# Machine-learning estimates for possibly hypothetical materials (not simulated directly)

[ML-r2SCAN+rVV10] Pnnm FeP2(010) on P6/mmm Li3N(10-10) (remark: this method failed a lab check): work per unit area to separate the interface into two free surfaces = 0.9 J/m²
[ML-DFT (r2SCAN)] amorphous Fe79Nb21 oxide (remark: a learned potential made the glass): dielectric constant κ (static) = 18
[ML-r2SCAN+rVV10] La0.7Al0.2Ti0.1O1.55 glass (remark: a learned potential made the glass): density = 5.6 g cm⁻³
[ML-DFT (r2SCAN)] Ag2HgSiTeSe3 in #1: ΔEf = -0.3 eV/atom
[ML-DD-RSH-CAM] cesium dysprosium selenide CsDySe2 in #166, Cs_Dy (remark: further charges may be stable; 4f levels left out): acceptor ionization energy (−1/0) = 0.8 eV
[ML-r2SCAN with HSE06 band edges] ScIr on β-Ga2O3(010) (remark: this method failed a lab check): Schottky barrier height for electrons = 0.0 eV
[ML-HSE06+SOC] AlGaAs (Al content 50%)/InAlAs (In content 87.5%), strained to GaAs (001) (remark: this method failed a lab check): band offset CBM(In0.875Al0.125As) − CBM(Al0.5Ga0.5As) = -0.8 eV
[ML-DFT (r2SCAN)] amorphous Ni85Co7Mo8 (remark: a learned potential made the glass): density = 9.2 g cm⁻³
[ML-DFT (r2SCAN)] AcOF(0001) in #166: ionization potential (IP) = 5.6 eV
[ML-r2SCAN+rVV10] trigonal SiO2(10-10) on top of CaSe(100) (remark: this method failed a lab check): work per unit area to separate the interface into two free surfaces = 1.6 J/m²
[ML-r2SCAN+rVV10 with HSE06 band edges] CuPd(110)/Zr-ended CaZrO3(010): Schottky barrier height for electrons = 2.7 eV
[ML-r2SCAN+rVV10] NbTe2(20-1) on top of hexagonal GaTe(0001) (remark: this method failed a lab check): work per unit area to separate the interface into two free surfaces = 0.3 J/m²
[ML-DFT (r2SCAN)] BaGe2O5 in Cmce, at 300 K: κ_lat without phonon-isotope scattering = 5 W/(m K)
[an ML model of the study of adsorption in HSE06 (starting from r2SCAN's structures)] intermetallic NiAuIn2(0001) in #164: hydrogen adsorption energy calculated with the HSE06 hybrid functional = -0.2 eV
[ML-r2SCAN with HSE06 band edges] Pb3In2S6 in C2/m, S vacancy, in the growth that favours it most (remark: further charges may be stable): midgap formation energy = 0.2 eV
[ML-DFT (r2SCAN)] Cs7Au5H2 in P-1: predicted VBM–CBM gap = 1.4 eV